According to ML-HSE, the Al_Zn defect in stannite-type copper zinc tin sulfide (remark: further charges may be stable) has a (+/0) donor level above the valence band of 1.11 eV.
According to ML-r²SCAN, Ga6Zn6Ca (space group Immm, No. 71) has a ħω_p of 6.35 eV.
According to ML-r2SCAN+rVV10, InBiSr2Te5 (space group Cmc21, No. 36) has a formation energy of -1.09 eV/atom.
At the ML-PBEsol + SOC level, Rh5Pd2In6 (space group Pm-3m, No. 221) shows a bulk resistivity at room temperature of 13.5 μΩ cm.
At the ML-r2SCAN+rVV10 level, Hf(0001) on Pt2Si(101) (ThH2 structure) (remark: this method failed a lab check) shows a work of separation W_sep of 4.13 J/m².
At the ML-HSE level, the (10-11) surface of NiCl2 (space group P-3m1) (from the bulk band edges) shows an ionization energy of 8.54 eV.
According to ML-r²SCAN, a-GeO2-MgO-TiO2 (molar ratio 36:33:31) (remark: a learned potential made the glass) has a predicted E_g (with band tails) of 3.30 eV.
At the ML-r²SCAN level, SnMo2VTa4S2 (space group P4/mmm, No. 123) shows a predicted E_g of 0.00 eV.
At the ML-r²SCAN level, Sc6Zr3Hf6O23 (space group C2/m, No. 12) shows a formation energy of -3.57 eV/atom.
At the ML-r2SCAN+rVV10 level, amorphous As0.16Sb0.13Se0.71 (remark: a learned potential made the glass) shows a Young's modulus E of 15.6 GPa.
At the ML-r2SCAN+rVV10 level, Ti2O3(0001) (R-3c)/Al2O3(01-12) (R-3c), lattice match 2 (remark: this method failed a lab check) shows a work of separation W_sep of 1.88 J/m².
At the ML-r2SCAN+rVV10 level, a-TiO2-ZrO2-Al2O3-SiO2 (molar ratio 73:14.8:5.8:6.3) (remark: a learned potential made the glass) shows a mass density of 4.00 g/cm³.
According to ML-r2SCAN+rVV10 with HSE06 band edges, the v_Se defect in indium monoselenide (space group P-6m2, No. 187) (remark: further charges may be stable) has a (0/-) acceptor level above the valence band of 1.10 eV.
At the ML-r²SCAN level, La8Ti15Ge3O48 (space group Pm) shows a conduction-band effective mass of 3.3 m_e.
At the ML-r²SCAN level, MgTi2O10As2 (space group P21/c, No. 14) (at 300 K) shows a monoisotopic lattice thermal conductivity of 5.3 W m-1 K-1.
At the ML-r2SCAN with HSE06 band edges level, the Ba_Cs defect in monoclinic lithium cesium sulfate (in the growth that favours it most) (remark: further charges may be stable) shows a formation energy with the Fermi level at midgap of 0.51 eV.